Output of a DFT surrogate for possibly hypothetical materials.

## InAs/In0.125Al0.875Sb on In0.3125Ga0.6875As(110)
ML-HSE06 + SOC results
remark: this method failed a lab check
Ec(In0.125Al0.875Sb) - Ec(InAs): 0.60 eV

## GaSb/MgSe on GaSb(001)
ML-HSE06 + SOC results
remark: this method failed a lab check
Ec(MgSe) - Ec(GaSb): 0.31 eV

## InP–Hg0.125Zn0.1875Mg0.6875Se heterointerface, strained to In0.25Ga0.75As (110)
ML-HSE06 + SOC results
remark: this method failed a lab check
Ec(Hg0.125Zn0.1875Mg0.6875Se) - Ec(InP): 0.18 eV

## GaAs0.8125Sb0.1875/In0.375Al0.625P on Ge(110)
ML-HSE06 + SOC results
remark: this method failed a lab check
Ec(In0.375Al0.625P) - Ec(GaAs0.8125Sb0.1875): 0.04 eV

## InP/In0.75Al0.25As on AlP(001)
ML-HSE06 + SOC results
remark: this method failed a lab check
Ec(In0.75Al0.25As) - Ec(InP): -0.12 eV

## AlAs0.875P0.125/Hg0.4375Zn0.5625S on GaAs(001)
ML-HSE06 + SOC results
remark: this method failed a lab check
Ec(Hg0.4375Zn0.5625S) - Ec(AlAs0.875P0.125): -0.86 eV

## GaAs–Al0.0625Ga0.9375As0.75P0.25 heterointerface, strained to GaAs0.4375P0.5625 (001)
ML-HSE06 + SOC results
remark: this method failed a lab check
Ec(Al0.0625Ga0.9375As0.75P0.25) - Ec(GaAs): 0.14 eV

## Si0.09375Ge0.90625/Si0.21875Ge0.78125 on Si(001)
ML-HSE06 + SOC results
remark: this method failed a lab check
Ec(Si0.21875Ge0.78125) - Ec(Si0.09375Ge0.90625): -0.06 eV

## InAsP (P fraction 0.875)–InGaAs (In fraction 0.625) heterointerface, strained to Ge (110)
ML-HSE06 + SOC results
remark: this method failed a lab check
Ec(In0.625Ga0.375As) - Ec(InAs0.125P0.875): -0.23 eV

## AlGaAs (Al fraction 0.9375)–AlAsSb (Sb fraction 0.0625) heterointerface, strained to Si0.25Ge0.75 (001)
ML-HSE06 + SOC results
remark: this method failed a lab check
Ec(AlAs0.9375Sb0.0625) - Ec(Al0.9375Ga0.0625As): -0.05 eV

## GaAsSb (Sb fraction 0.8125)–MgSSe (Se fraction 0.6875) heterointerface, strained to InAs (110)
ML-HSE06 + SOC results
remark: this method failed a lab check
Ec(MgS0.3125Se0.6875) - Ec(GaAs0.1875Sb0.8125): 0.35 eV

## HgCdS (Hg fraction 0.0625)–AlAsSb (Sb fraction 0.625) heterointerface, strained to InP (001)
ML-HSE06 + SOC results
remark: this method failed a lab check
Ec(AlAs0.375Sb0.625) - Ec(Hg0.0625Cd0.9375S): 1.05 eV

## Al0.5Ga0.5N/Mg0.375Zn0.625O on ZnO(0001)
ML-HSE06 + SOC results
remark: this method failed a lab check
Ec(Mg0.375Zn0.625O) - Ec(Al0.5Ga0.5N): -0.39 eV

## In0.375Al0.625P/In0.1875Al0.8125As0.5625Sb0.4375 on GaAs(110)
ML-HSE06 + SOC results
remark: this method failed a lab check
Ec(In0.1875Al0.8125As0.5625Sb0.4375) - Ec(In0.375Al0.625P): -0.14 eV

## SiGe (Ge fraction 0.375)–CdTe heterointerface, strained to Si0.53125Ge0.46875 (001)
ML-HSE06 + SOC results
remark: this method failed a lab check
Ec(CdTe) - Ec(Si0.625Ge0.375): -0.03 eV

## In0.3125Al0.6875As0.5625Sb0.4375–AlSb heterointerface, strained to ZnTe (001)
ML-HSE06 + SOC results
remark: this method failed a lab check
Ec(AlSb) - Ec(In0.3125Al0.6875As0.5625Sb0.4375): 0.28 eV

## In0.4375Ga0.5625As/In0.0625Ga0.9375As0.875P0.125 on GaAs(001)
ML-HSE06 + SOC results
remark: this method failed a lab check
Ec(In0.0625Ga0.9375As0.875P0.125) - Ec(In0.4375Ga0.5625As): 0.33 eV

## InGaP (In fraction 0.75)–InAlP (In fraction 0.1875) heterointerface, strained to In0.1875Ga0.8125As (110)
ML-HSE06 + SOC results
remark: this method failed a lab check
Ec(In0.1875Al0.8125P) - Ec(In0.75Ga0.25P): 0.08 eV

## ZnSe–Zn0.6875Cd0.3125S0.125Se0.875 heterointerface, strained to AlP0.8125Sb0.1875 (110)
ML-HSE06 + SOC results
remark: this method failed a lab check
Ec(Zn0.6875Cd0.3125S0.125Se0.875) - Ec(ZnSe): -0.29 eV

## CdSSe (Se fraction 0.5625)–InGaSb (In fraction 0.125) heterointerface, strained to GaSb (110)
ML-HSE06 + SOC results
remark: this method failed a lab check
Ec(In0.125Ga0.875Sb) - Ec(CdS0.4375Se0.5625): 0.63 eV

## Zn0.5Mg0.5Se0.5Te0.5–Zn0.3125Cd0.6875Se0.875Te0.125 heterointerface, strained to InP (001)
ML-HSE06 + SOC results
remark: this method failed a lab check
Ec(Zn0.3125Cd0.6875Se0.875Te0.125) - Ec(Zn0.5Mg0.5Se0.5Te0.5): -1.02 eV

## In0.75Ga0.25As0.4375P0.5625–InAs heterointerface, strained to GaAs0.25P0.75 (110)
ML-HSE06 + SOC results
remark: this method failed a lab check
Ec(InAs) - Ec(In0.75Ga0.25As0.4375P0.5625): -0.40 eV

## GaSb–InGaAs (In fraction 0.5625) heterointerface, strained to InP (001)
ML-HSE06 + SOC results
remark: this method failed a lab check
Ec(In0.5625Ga0.4375As) - Ec(GaSb): -0.89 eV

## In0.75Ga0.25As0.5P0.5/In0.375Al0.625As0.6875Sb0.3125 on InP(001)
ML-HSE06 + SOC results
remark: this method failed a lab check
Ec(In0.375Al0.625As0.6875Sb0.3125) - Ec(In0.75Ga0.25As0.5P0.5): 0.68 eV